Properties predicted by machine learning for real and hypothetical materials (not simulated directly):

[ML-HSE06 hybrid DFT] ZnCdSe2 (space group R3m): high-frequency dielectric constant = 6.08
[ML-r2SCAN+rVV10 with HSE06 band edges] BeCd4Te5 (space group R3m), Cd on Te's site (remark: further charges may be stable): (0/−) charge transition level above the VBM = 1.47 eV
[ML-r2SCAN+rVV10 with HSE06 band edges] zinc oxide (11-20)/gadolinium tantalate (010) interface, fit 2 (remark: 4f levels left out): valence band lineup (film measured from the substrate) = 0.87 eV
[ML-r2SCAN+D4] tetragonal CaZnS2 (space group No. 75): formation enthalpy = -1.56 eV atom⁻¹
[ML-DFT-LDA] Ba4Y8La (space group R-3m): formation enthalpy = 0.10 eV atom⁻¹
[ML-r2SCAN meta-GGA] Br2Si (space group I4/mcm): average linear thermal expansion coefficient at 300 K = 29.8 ×10⁻⁶ K⁻¹
[ML-r2SCAN meta-GGA] trigonal Ba4Ga2ReNi4Mo2 (01-11) surface (space group No. 164): surface formation energy = 0.58 J/m2
[ML-r2SCAN meta-GGA] orthorhombic Mg2Pt5Ga (211) surface (space group No. 55): work function Φ = 4.74 eV